ML estimates (not simulated directly).

tetragonal Pd12PtIn3 [P4/mmm] | ML-r²SCAN | plasma frequency: 3.76 eV